Machine-learning estimates, not calculations

formula  method  remark  result
MoP(101̄0) [P6̄m2]/LaOCl(001) [P4/nmm] interface  surrogate r²SCAN+rVV10  this method failed a lab check: work of separation  ideal work of separation (W_sep) 0.29 J/m2
P63/mmc NiAs(10-10) on I41/a CaZnF4(001)  surrogate r²SCAN+rVV10  this method failed a lab check: work of separation  ideal work of separation (W_sep) 0.27 J/m2
CuPd(110) on Ta-ended Ta2AlC(0001) (211 MAX structure)  surrogate r²SCAN+rVV10  this method has passed no lab check, and failed one on pairs that react  separation work 4.82 J/m2
AgAlO₂(101̄0) [P6₃/mmc]/MgWO₄(110) [P2/c] interface  surrogate r²SCAN+rVV10  -  ideal work of separation (W_sep) 0.91 J/m2
SrS(100) [Fm3̄m]/YPtSb(100) [F4̄3m] interface  surrogate r²SCAN+rVV10  -  ideal work of separation (W_sep) 0.73 J/m2
NiAl(110) on Ta2C(0001) (anti-CdI2 structure)  surrogate r²SCAN+rVV10  this method has passed no lab check, and failed one on pairs that react  separation work 4.5 J/m2
Ti₅Si₃(101̄0) [P6₃/mcm]/ScAlO₃(100) [Pnma] interface  surrogate r²SCAN+rVV10  this method failed a lab check: work of separation  ideal work of separation (W_sep) 2.64 J/m2
FePt(001) [P4/mmm]/KNdS₂(0001) [R3̄m] interface  surrogate r²SCAN+rVV10  this method failed a lab check: work of separation  ideal work of separation (W_sep) 0.46 J/m2
Sr(0001) [P6₃/mmc]/PdCoO₂(011̄5) [R3̄m] interface  surrogate r²SCAN+rVV10  -  ideal work of separation (W_sep) 2.97 J/m2
YGa₂(101̄1) [P6/mmm]/ZnCN₂(110) [I4̄2d] interface  surrogate r²SCAN+rVV10  this method failed a lab check: work of separation  ideal work of separation (W_sep) 0.84 J/m2
P41212 Ti5Si4(101) on Cmce KO(010)  surrogate r²SCAN+rVV10  this method failed a lab check: work of separation  ideal work of separation (W_sep) 0.73 J/m2
Y₄C₅(010) [Pbam]/CuS(0001) [P6₃/mmc] interface  surrogate r²SCAN+rVV10  -  ideal work of separation (W_sep) 3.95 J/m2
MoSi₂(001) [I4/mmm]/MnPt(110) [P4/mmm] interface  surrogate r²SCAN+rVV10  -  ideal work of separation (W_sep) 3.45 J/m2
W(100) [Im3̄m]/V₅Si₃(110) [I4/mcm] interface  surrogate r²SCAN+rVV10  -  ideal work of separation (W_sep) 6.39 J/m2
P-3m1 Sm2O2S(0001) on P-3m1 Pd3P2S8(0001)  surrogate r²SCAN+rVV10  -  ideal work of separation (W_sep) 0.26 J/m2
Ce(111) on B2O3(01−11) (trigonal boria structure)  surrogate r²SCAN+rVV10  this method failed a lab check: a work of adhesion's change between two substrates  separation work 0.97 J/m2
Ru(101̄0) [P6₃/mmc]/NdGa₂(0001) [P6/mmm] interface  surrogate r²SCAN+rVV10  -  ideal work of separation (W_sep) 4.18 J/m2
Pt₂Si(112) [I4/mmm]/Ag(110) [Fm3̄m] interface  surrogate r²SCAN+rVV10  -  ideal work of separation (W_sep) 2.52 J/m2
TiSi₂(111) (C54 type)/Co(0001) interface  surrogate r²SCAN+rVV10  this method has passed no lab check, and failed one on pairs that react  separation work 3.47 J/m2
VB(111) [Cmcm]/Mo₂N(001) [I4₁/amd] interface  surrogate r²SCAN+rVV10  -  ideal work of separation (W_sep) 4.28 J/m2
HfSi(210) [Pnma]/GeTe(112̄0) [R3m] interface  surrogate r²SCAN+rVV10  this method failed a lab check: work of separation  ideal work of separation (W_sep) 1.26 J/m2
Pnma SrNbO3(010) on P4/mmm BaNb4O6(001)  surrogate r²SCAN+rVV10  -  ideal work of separation (W_sep) 2.95 J/m2
Cmcm CaTi2O4(010) on R-3m B6P(0001)  surrogate r²SCAN+rVV10  this method failed a lab check: work of separation  ideal work of separation (W_sep) 3.54 J/m2
TiSi₂(010) [Fddd]/Pt₂Si(100) [I4/mmm] interface  surrogate r²SCAN+rVV10  -  ideal work of separation (W_sep) 3.01 J/m2
Ti₂InN(0001) [P6₃/mmc]/Li(110) [Im3̄m] interface  surrogate r²SCAN+rVV10  -  ideal work of separation (W_sep) 2.21 J/m2
C-terminated tungsten carbide-structured WC(0001)/Tl(0001) interface  surrogate r²SCAN+rVV10  this method has passed no lab check, and failed one on pairs that react  separation work 2.02 J/m2
Hf₂Si(101) [I4/mcm]/NiGe(101) [Pnma] interface  surrogate r²SCAN+rVV10  -  ideal work of separation (W_sep) 3.79 J/m2
TiSi₂(010) [Fddd]/TaSi₂(0001) [P6₄22] interface  surrogate r²SCAN+rVV10  -  ideal work of separation (W_sep) 4.14 J/m2
ZnTe(100) [F4̄3m]/ZnAl₂Te₄(100) [I4̄] interface  surrogate r²SCAN+rVV10  -  ideal work of separation (W_sep) 1.07 J/m2
Cmcm ZrSi(010) on P213 ZrOS(100)  surrogate r²SCAN+rVV10  this method failed a lab check: work of separation  ideal work of separation (W_sep) 1.32 J/m2
Ti(101̄1) [P6₃/mmc]/MoSi₂(110) [I4/mmm] interface  surrogate r²SCAN+rVV10  -  ideal work of separation (W_sep) 4.45 J/m2
HfIr₃(111) [Pm3̄m]/YP(100) [Fm3̄m] interface  surrogate r²SCAN+rVV10  -  ideal work of separation (W_sep) 2.77 J/m2